# Neural-network predictions for known or invented materials

* La2SrIn (P4/mmm, #123): ML-r2SCAN lowest unscreened intraband plasma energy over electric-field directions 2.04 eV
* Zr2Mn3In2Ir15Ru (Pmm2, #25): ML-r2SCAN lowest unscreened intraband plasma energy over electric-field directions 1.95 eV
* BaSbIn2Sn (I4mm, #107): ML-r2SCAN lowest unscreened intraband plasma energy over electric-field directions 1.86 eV
* La10Fe3Te3 (P-3, #147): ML-r2SCAN lowest unscreened intraband plasma energy over electric-field directions 1.34 eV
* Hf21ZrMn4Si8 (P-31m): ML-r2SCAN lowest unscreened intraband plasma energy over electric-field directions 1.52 eV
* Ta4BP3 (Pm): ML-r2SCAN lowest unscreened intraband plasma energy over electric-field directions 3.29 eV
* Ag6AlSn (P4/mmm, #123): ML-r2SCAN lowest unscreened intraband plasma energy over electric-field directions 7.25 eV
* Y3NiPd2In3 (P-62m): ML-r2SCAN lowest unscreened intraband plasma energy over electric-field directions 3.19 eV
* LaPtZnSn2 (P4/nmm, #129): ML-r2SCAN lowest unscreened intraband plasma energy over electric-field directions 2.89 eV
* ScCo3Ga2 (P4/mmm): ML-r2SCAN lowest unscreened intraband plasma energy over electric-field directions 2.15 eV
* V3Co2Ru (P4/mmm, #123): ML-r2SCAN lowest unscreened intraband plasma energy over electric-field directions 2.85 eV
* Sc3Cu2Ag4 (C2/m): ML-r2SCAN lowest unscreened intraband plasma energy over electric-field directions 3.27 eV